Estimated by a model fitted to DFT

YF3 (space group Pnma), Co migration by the interstitial mechanism, orthorhombic, charge 0 by ML-HSE06 hybrid DFT → migration barrier 0.75 eV
AlAs (space group F-43m), Pd migration by the interstitial mechanism, zinc-blende, charge +2 by surrogate r2SCAN meta-GGA → migration barrier 0.83 eV
ordered crystalline ZnGaInO<sub>4</sub> (space group P2/m), migration of the Ar interstitial, net charge 0 by estimated HSE06 hybrid DFT → migration barrier 1.05 eV
bixbyite Sc<sub>2</sub>O<sub>3</sub> (space group Ia-3), migration of the Co interstitial, net charge 0 by ML-r2SCAN meta-GGA → migration barrier 0.97 eV